Estimates, from a fitted model

Product: Zn0.9Pb1.1C2
ML-estimated φ: 6.01 eV
Product: Ag10Cd2Sb4Te13
ML-estimated linear thermal expansion coefficient: 28.3 10⁻⁶ K⁻¹
Product: NdLaMo3PtW
ML-estimated bulk modulus B: 127 gigapascals
Product: BaIn4Se6.85Te0.15
ML-estimated energy gap: 1.7 electron volts
Product: O5H12Br3AlP
ML-estimated volume per atom: 13.52 Å³ per atom
Product: W2Au (I41/amd)
ML-estimated energy of formation: 0.25 eV per atom
Product: KTbO2
ML-estimated C44: 38.1 GPa
Product: Cd0.05In0.8Te0.2As0.95
ML-estimated energy gap: 0.57 electron volts
Product: KS3
ML-estimated thermal conductivity λ: 0.99 W/(m K)
Product: NaSr4Sn3Se10Cl (P63)
ML-estimated c-axis lattice constant: 0.84 nm
Product: Fe2O19PbSr5Tl6
ML-estimated energy of formation: -1.78 eV per atom
Product: YbBe2Sb2
ML-estimated Debye temperature: 259 K
Product: Cd2Si2CuO7
ML-estimated static dielectric constant: 7.9
Product: PbO0.4S0.6
ML-estimated energy gap: 0.34 electron volts
Product: K4FeI3Cl10
ML-estimated energy of formation: -1.33 eV per atom
Product: Fe0.4Ag0.6
ML-estimated Young modulus: 104 GPa